Approximate values from a learned model for possibly hypothetical materials (not simulated directly).

ML-DFT-r2SCAN gives a neutral vacancy on the C sublattice in C7Ta10 (C2/m) (C-rich) a formation enthalpy of 1.61 eV.
ML-DFT-r2SCAN gives a neutral vacancy on the As sublattice in AsLi4S8Y3 (R-3m) (As-rich) a formation enthalpy of 3.25 eV.
ML-DFT-r2SCAN predicts that a neutral N vacancy in ScMg4N5 (I4/m) (N-rich) has a formation enthalpy of -0.46 eV.
ML-r²SCAN+rVV10 gives a neutral vacancy on the Se sublattice in Cu4HfSe4 (P-43m) (Se-rich) a formation enthalpy of 3.70 eV.
ML-DFT-r2SCAN gives a neutral vacancy on the S sublattice in NaRhS2 (P2_1/m) (S-rich) a formation enthalpy of 2.48 eV.
ML-DFT-r2SCAN gives a neutral vacancy on the Pd sublattice in B2Pd (Pmmn) (Pd-rich) a formation enthalpy of 2.13 eV.
ML-r²SCAN+rVV10 gives a neutral vacancy on the Ag sublattice in Ag2GeHgSe3Te (Cm) (Ag-rich) a formation enthalpy of 0.25 eV.
ML-r²SCAN+rVV10 gives a neutral vacancy on the K sublattice in K2Te2Tl (Cmc2_1) (K-rich) a formation enthalpy of 2.47 eV.
ML-DFT-r2SCAN predicts that a neutral vacancy on the Au sublattice in Au3Ba8Sr4Zn3 (P4/mmm) (Au-rich) has a formation enthalpy of 1.56 eV.
ML-r²SCAN+rVV10 predicts that a neutral vacancy on the Nb sublattice in niobium trisulfide (P-1) (Nb-rich) has a formation enthalpy of 4.86 eV.
ML-r²SCAN+rVV10 predicts that a neutral vacancy on the O sublattice in O4PuTl2 (C2/m) (O-rich) has a formation enthalpy of 2.91 eV.
ML-DFT-r2SCAN gives a neutral P vacancy in BaNi2P2 (I4/mmm) (P-rich) a formation enthalpy of 2.37 eV.
ML-DFT (LDA) gives a neutral vacancy on the N sublattice in N2UZr (R-3m) (N-rich) a formation enthalpy of 4.39 eV.
ML-DFT-r2SCAN gives a neutral vacancy on the C sublattice in CSi3 (P-4m2) (C-rich) a formation enthalpy of 1.11 eV.
ML-DFT-r2SCAN gives a neutral Zr vacancy in Zr2Ir2Ge (C2/c) (Zr-rich) a formation enthalpy of 3.44 eV.
ML-DFT-r2SCAN gives a neutral vacancy on the Cu sublattice in copper indium diselenide (I-42d) (Cu-rich) a formation enthalpy of 0.33 eV.
ML-r²SCAN+rVV10 gives a neutral vacancy on the Ga sublattice in Ag2BGaO4 (I-4) (Ga-rich) a formation enthalpy of 6.96 eV.
ML-DFT-r2SCAN predicts that a neutral vacancy on the Ti sublattice in O8Sn3Ti (Pmm2) (Ti-rich) has a formation enthalpy of 16.17 eV.
ML-DFT-r2SCAN predicts that a neutral vacancy on the O sublattice in La5O12Po2 (C2/m) (O-rich) has a formation enthalpy of 1.45 eV.
ML-DFT-r2SCAN predicts that a neutral vacancy on the Ga sublattice in Ga3InSb4 (I-43m) (Ga-rich) has a formation enthalpy of 1.98 eV.
ML-r²SCAN+U predicts that a neutral O vacancy in LiAsO3 (F222) (O-rich) has a formation enthalpy of 2.10 eV.
ML-DFT-r2SCAN predicts that a neutral vacancy on the Te sublattice in AgNbTe6Ti2 (C2/m) (Te-rich) has a formation enthalpy of 1.95 eV.
ML-DFT-r2SCAN predicts that a neutral vacancy on the C sublattice in AlC2Sc4 (Cmcm) (C-rich) has a formation enthalpy of 1.16 eV.
ML-r²SCAN+rVV10 gives a neutral vacancy on the Ag sublattice in AgInMgS3 (Cm) (Ag-rich) a formation enthalpy of 0.94 eV.